Properties predicted by machine learning (not simulated directly):

## glassy TaHfGeSiO$_{x}$ (Ta:Hf:Ge:Si = 52:34:7:7)
ML-r2SCAN+rVV10 results
remark: a learned potential made the glass
Young's modulus: 100 GPa

## glassy AlGeSnO$_{x}$ (Al:Ge:Sn = 66:21:13)
ML-r2SCAN+rVV10 results
remark: a learned potential made the glass
Young's modulus: 140 GPa

## glassy As–S (23 at.% As and 77 at.% S)
ML-r2SCAN+rVV10 results
remark: a learned potential made the glass
Young's modulus: 11 GPa

## amorphous As19Se78Te3
ML-r2SCAN+rVV10 results
remark: a learned potential made the glass
Young's modulus: 13 GPa

## glassy NbInO$_{x}$ (Nb:In = 60:40)
ML-r2SCAN+rVV10 results
remark: a learned potential made the glass
Young's modulus: 84 GPa

## glassy AlBTiO$_{x}$ (Al:B:Ti = 74:18:8)
ML-r2SCAN+rVV10 results
remark: a learned potential made the glass
Young's modulus: 139 GPa

## glassy Ga–O (95 at.% Ga and 5 at.% O, 2.335 g/cc)
ML-r2SCAN+rVV10 results
remark: a learned potential made the glass
Young's modulus: 86 GPa

## glassy BBiZrO$_{x}$ (B:Bi:Zr = 51:28:21)
ML-r2SCAN+rVV10 results
remark: a learned potential made the glass
Young's modulus: 60 GPa

## amorphous Ge34Sb24As7Te35
ML-r2SCAN+rVV10 results
remark: a learned potential made the glass
Young's modulus: 31 GPa

## melt-quenched amorphous ZnSi (atomic ratio Zn:Si = 70:30)
ML-r2SCAN results
remark: a learned potential made the glass; the modulus is about 15% above a fully relaxed glass's
Young's modulus: 74 GPa

## glassy W–Ge–S (8 at.% W, 12 at.% Ge and 80 at.% S)
ML-r2SCAN+rVV10 results
remark: a learned potential made the glass
Young's modulus: 13 GPa

## glassy SiTaGeYO$_{x}$ (Si:Ta:Ge:Y = 71:15:7:7)
ML-r2SCAN+rVV10 results
remark: a learned potential made the glass
Young's modulus: 65 GPa

## amorphous Lu30Te27Al24In19 oxide
ML-r2SCAN+rVV10 results
remark: a learned potential made the glass
Young's modulus: 89 GPa

## amorphous B33Co31Zr25Lu11 oxide
ML-r2SCAN+rVV10 results
remark: a learned potential made the glass
Young's modulus: 93 GPa

## amorphous Y59Ni21Hf20 oxynitride with 11% N
ML-r2SCAN+rVV10 results
remark: a learned potential made the glass
Young's modulus: 116 GPa

## glassy Hf-Zr-Si-O-N (cation ratio Hf:Zr:Si = 62:23:15, N/(N+O) = 0.22)
ML-r2SCAN+rVV10 results
remark: a learned potential made the glass
Young's modulus: 145 GPa

## amorphous Zn69Cu24Ge7 oxide
ML-r2SCAN+rVV10 results
remark: a learned potential made the glass
Young's modulus: 84 GPa

## amorphous Fe62P21W13Nb4
ML-r2SCAN results
remark: a learned potential made the glass; the modulus is about 15% above a fully relaxed glass's
Young's modulus: 158 GPa

## glassy Zr–Si–H (49 at.% Zr, 8 at.% Si and 43 at.% H, 2.476 g/cc)
ML-r2SCAN+rVV10 results
remark: a learned potential made the glass
Young's modulus: 132 GPa

## glassy Hf-Sc-Al-Zr-O-N (cation ratio Hf:Sc:Al:Zr = 33:30:28:9, N/(N+O) = 0.45)
ML-r2SCAN+rVV10 results
remark: a learned potential made the glass
Young's modulus: 156 GPa

## glassy zinc indium gallium oxide (Zn$_{0.64}$In$_{0.25}$Ga$_{0.11}$O$_{1.18}$)
ML-r2SCAN+rVV10 results
remark: a learned potential made the glass
Young's modulus: 97 GPa

## glassy TaBaO$_{x}$ (Ta:Ba = 68:32)
ML-r2SCAN+rVV10 results
remark: a learned potential made the glass
Young's modulus: 64 GPa

## glassy AlHfTiLaO$_{x}$ (Al:Hf:Ti:La = 65:15:14:6)
ML-r2SCAN+rVV10 results
remark: a learned potential made the glass
Young's modulus: 144 GPa

## amorphous Hf48Si39Bi9Ba4 oxide
ML-r2SCAN+rVV10 results
remark: a learned potential made the glass
Young's modulus: 90 GPa

## glassy Si–As–Te (10 at.% Si, 14 at.% As and 76 at.% Te)
ML-r2SCAN+rVV10 results
remark: a learned potential made the glass
Young's modulus: 18 GPa

## melt-quenched amorphous Fe–Co–B–C (57 at.% Fe, 14 at.% Co, 14 at.% B and 15 at.% C)
ML-r2SCAN results
remark: a learned potential made the glass; the modulus is about 15% above a fully relaxed glass's
Young's modulus: 187 GPa

## glassy Si-Hf-O-N (cation ratio Si:Hf = 96:4, N/(N+O) = 0.07)
ML-r2SCAN+rVV10 results
remark: a learned potential made the glass
Young's modulus: 80 GPa

## amorphous Sn32Ge30In20Ga18 oxide
ML-r2SCAN+rVV10 results
remark: a learned potential made the glass
Young's modulus: 104 GPa

## melt-quenched amorphous W–Nb (74 at.% W and 26 at.% Nb)
ML-r2SCAN results
remark: a learned potential made the glass; the modulus is about 15% above a fully relaxed glass's
Young's modulus: 192 GPa

## amorphous Al73Hf11Ta10La6 oxide
ML-r2SCAN+rVV10 results
remark: a learned potential made the glass
Young's modulus: 142 GPa

## glassy B–C–Te–H (12 at.% B, 62 at.% C, 18 at.% Te and 8 at.% H, 2.002 g/cc)
ML-r2SCAN+rVV10 results
remark: a learned potential made the glass
Young's modulus: 113 GPa

## amorphous Al72Zr17Mg11 oxide
ML-r2SCAN+rVV10 results
remark: a learned potential made the glass
Young's modulus: 147 GPa